Machine-learning estimates, not calculations

At the estimated HSE06 hybrid DFT level, a Ca atom occupying a Hf lattice site adjacent to a Re atom occupying a Hf lattice site in baddeleyite-type HfO₂ shows a binding energy (positive if they attract) (Fermi level at the conduction band's bottom) of -0.88 eV.